Estimates from a network trained on simulations (not calculations).

ML-r²SCAN run on Y2Fe7Al12 (P-6, no. 174) finished: plasma frequency = 1.70 eV
ML-r²SCAN run on WFe4Be2Si (I4/mcm) finished: plasma frequency = 2.57 eV